Estimates, from a fitted model

For each compound: ML-estimated band gap E_g [electronvolts]; ML-estimated highest zone-center phonon frequency [cm⁻¹]; ML-estimated bulk modulus K [GPa]; ML-estimated Vickers hardness H_V [GPa]; ML-estimated thermal conductivity [W/(m K)]
AgAs0.73Sb0.27S2 is 1.9 386 28.3 0.95 0.34
ErInSe3 is 1.7 226 39.9 2.11 1.2
TiSbRh is 1.4 234 139 6.4 14
Y4Ge1.1Ti1.9O12 is 3.7 803 169 9.9 2.3
Cu1.92Zn0.9604Cd0.0196Ge0.18Si0.85Se4 is 2.0 422 73 3.18 1.8
AlP0.75As0.25 is 2.2 447 86 7.0 26
Ca2LaO3Cl is 5.3 575 81 3.84 2.9
BaS0.8N0.2O4 (Pnma, No. 62) is 5.5 1454 54 1.68 1.8
Cs11Al3TaF25 is 7.6 613 26.9 1.81 0.71
SnBi0.9Sb3.1Te7 is 0.27 157 36.4 0.59 0.65
Rb0.4Tl0.6SbSe2 is 1.3 208 20.9 0.56 0.54
Cd0.7Zn0.5O0.3Te0.5 is 1.1 401 48.2 1.94 1.1
K0.94Na0.06Cl is 8.3 170 18.4 0.111 3.6
Bi2HgO4 is 2.4 624 44.0 2.57 1.2
CaCr2SeO6 is 2.7 836 78 6.6 2.8
Sr3Dy2P4S16 (Pbcn) is 3.2 582 37.2 2.42 1.0